Approximate values: calculated results with some random noise added.

In this work, the ΔE_seg (Si₀.₇₅Ge₀.₂₅ bulk → interface) for In in place of Ge or Si at the interface of Si0.75Ge0.25 on Si(110) (1.19×10¹⁴ per cm²) (remark: the alloy is an ordered stand-in) at the approximate DFT (r2SCAN) level is 0.01 eV.
Within approximate r2SCAN+rVV10 with HSE06 band edges, the electron barrier from the bottom layer into the top layer for monolayer BiTeI stacked on monolayer InSe comes to -0.82 eV.
The electron barrier from the bottom layer into the top layer that approximate r2SCAN+rVV10 with HSE06 band edges assigns to monolayer In2Se3-oct stacked on monolayer PbI₂ is -1.28 eV.
At the approximate r2SCAN+rVV10 with HSE06 band edges level, the electron barrier from the bottom layer into the top layer for monolayer phosphorene stacked on monolayer HfS₂ is about 0.52 eV.
Modelling vacancy-mediated chlorine diffusion on the oxygen sublattice in rhombohedral Al₂O₃ (R-3c, No. 167, corundum, 1+ charge state) (remark: At the highest saddle the closed shell isn't the lowest electronic state) with approximate hybrid DFT (HSE06), one finds that the migration barrier in the (0 0 1) plane is 4.7 eV.
System: Al on Zn's site next to Al on Zn's site in wurtzite ZnO (P63mc); functional: approximate hybrid DFT (HSE06); binding energy of the complex (neutral defects, positive if bound): -0.43 eV.
Checked the approximate DFT (r2SCAN) trap level E_t − E_v (2+/+) for S on N's site next to Zr on Al's site in wurtzite AlN (P63mc) and got 3.0 eV.
